Estimates for ideal, clean interfaces

| Compound | Functional | Work of separation [J/m²] |
|---|---|---|
| P63mc CdS(10-10) on Pnma Cs2S(101) | ML-estimated r2SCAN+rVV10 | 0.49 |